The standard ML-estimated Young's modulus of Ga4GdV2 is 154 GPa.